Surrogate-model predictions

| crystal | space group | case | functional | remark | result |
|---|---|---|---|---|---|
| monoclinic hafnia | - | Cu(i)–W(Hf) complex | ML-estimated HSE | - | binding energy E_b (energy released on pairing) for W(Hf)^{×} + Cu(i)^{•} -> (W(Hf)–Cu(i))^{•} 0.39 eV |
| SiC (silicon carbide) | P6_3mc | interstitial P (P(i)) diffusion, 4H, charge state +5 | estimated r²SCAN | - | migration barrier 2.82 eV |
| Al2O3 (aluminum oxide) | C2/m | interstitial As (As(i)) diffusion, θ-phase, charge state +1 | ML-HSE | - | migration barrier 0.42 eV |
| monoclinic zirconium dioxide | P2_1/c | Li(i)–V(O) complex | ML-HSE | - | binding energy E_b (energy released on pairing) for V(O)′ + Li(i)^{•} -> (V(O)–Li(i))^{×} 1.06 eV |
| C | Fd-3m | As on C's site next to interstitial Co | estimated HSE | shallow levels aren't counted | (0/1−) acceptor level above the valence band 5.23 eV |
| Si (silicon) | - | O(Si)–Al(Si) complex | estimated HSE | shallow levels aren't counted | (0/1−) acceptor level above the valence band 0.93 eV |
| GaN (gallium nitride) | - | Sr(Ga)–K(Ga) complex | ML-HSE | - | binding energy E_b (energy released on pairing) for K(Ga)′′ + Sr(Ga)′ -> (K(Ga)–Sr(Ga))′′′ -0.56 eV |
| AlN (aluminum nitride) | - | Hf(Al)–Ag(Al) complex | ML-predicted HSE | shallow levels aren't counted | (1+/0) donor level above the valence band 0.73 eV |